Estimated by a model fitted to DFT

HfZrO4 (Pc), nearest-neighbour pair of Sr on the Zr sublattice and the C_O substitutional defect, an ordered alloy; estimated HSE06; complex binding energy, C_O(+1) + Sr_Zr(-2) → C_O–Sr_Zr(-1) 0.97 eV
α-SnO (P4/nmm), Fe at a Sn site beside As replacing a Sn atom; ML-predicted HSE06; binding energy of the neutral pair 0.29 eV
4H-SiC, As_Si-N_Si pair; ML-predicted HSE06; binding energy of the +1 complex 0.25 eV
quartz-type GeO2, nearest-neighbour configuration of an extra F atom between lattice sites and the N_O substitutional defect; ML-predicted HSE06; fixed-charge binding energy (q = 0) 2.05 eV
orthorhombic Si2N2O, La on the Si site next to substitutional La on the Si sublattice; ML-predicted HSE06; binding energy (positive if they attract) (La_Si(-1) + La_Si(-1) → La_Si–La_Si(-2)) -0.34 eV
β-Ga2O3, Cr_i interstitial next to a F_i interstitial; ML-HSE06; energy gain upon Cr_i(+2) + F_i(-1) → Cr_i–F_i(+1) 1.19 eV
bixbyite In2O3 (Ia-3), complex of a B atom occupying an In site and P on the In site; ML-estimated HSE06; binding energy of the neutral pair 0.69 eV
θ-Al2O3, interstitial Cl beside Y substituting for Al; ML-HSE06; binding energy of the +2 complex 0.46 eV
quartz (SiO2) (P3221), As_Si-Se_O complex; ML-estimated HSE06; charge-neutral pair binding energy 1.1 eV
wurtzite GaN, nearest-neighbour pair of the P_Ga substitutional defect and F substituting for N; ML-HSE06; complex binding energy, F_N(+2) + P_Ga(+2) → F_N–P_Ga(+4) -1.99 eV
Si-I, Zn on Si's site next to interstitial Cl; estimated HSE06; binding energy (positive if they attract) (Zn_Si(0) + Cl_i(+1) → Zn_Si–Cl_i(+1)) 1.24 eV
monoclinic ZrO2, interstitial Co immediately neighbouring substitutional C on the O site; ML-HSE06; charge-neutral pair binding energy 2.74 eV
CuAu-I ordered InGaAs2 (P-4m2), H_i interstitial beside C on the Ga site, an ordered alloy; surrogate HSE06; association energy for C_Ga(+1) + H_i(+1) + e⁻ → C_Ga–H_i(+1) 0.88 eV
ferroelectric orthorhombic HfO2, Si substituting for Hf paired with Si on the O site; surrogate HSE06; stabilization energy of the pair in Si_Hf(0) + Si_O(+6) → Si_Hf–Si_O(+6) 2.59 eV
tetragonal SrTiO3, nearest-neighbor pair of a Si_Sr substitution and a Li atom occupying a Ti site; ML-predicted HSE06; binding energy with the Fermi level at the conduction band's bottom 0.26 eV
zinc-blende SiGe (F-43m), Br substituting for Si immediately neighbouring Sn substituting for Ge, an ordered alloy; ML-estimated HSE06; binding energy (positive if they attract) (Br_Si(+1) + Sn_Ge(0) → Br_Si–Sn_Ge(+1)) 0.35 eV
wurtzite ZnO (P63mc), Na on the Zn site next to a N atom at an interstitial site; estimated HSE06; pair binding energy (Na_Zn(-1) + N_i(0) → Na_Zn–N_i(-1)) 0.39 eV
CaF2 (Fm-3m), interstitial Mn atom and Cu occupying one Ca site side by side; ML-predicted HSE06; pair binding energy at total charge -1 1.24 eV
crystalline InGaZnO4, with Ga and Zn ordered in rows, Fe_Zn-Na_i pair; ML-HSE06; binding energy for all-neutral constituents 0.11 eV
rutile SnO2, one Cl atom in an interstitial position adjacent to an extra Sn atom between lattice sites; surrogate HSE06; binding energy of the complex formed via Cl_i(+1) + Sn_i(+4) → Cl_i–Sn_i(+5) -1.05 eV
zinc-blende CdTe, Cl_Te-Mn_Cd pair; surrogate HSE06; pair binding energy (Cl_Te(+1) + Mn_Cd(0) → Cl_Te–Mn_Cd(+1)) 0.27 eV
diamond-cubic Ge (Fd-3m), nitrogen atom at an interstitial site beside boron replacing a germanium atom; ML-estimated HSE06; pair binding energy at total charge -1 0.65 eV
diamond, substitutional Sn on the C sublattice next to a Cr interstitial; ML-HSE06; binding energy (positive if they attract) (Sn_C(0) + Cr_i(+1) → Sn_C–Cr_i(+1)) 0.69 eV
β-Si3N4, Sc on Si's site next to Si on N's site; ML-predicted HSE06; binding energy for all-neutral constituents 3.65 eV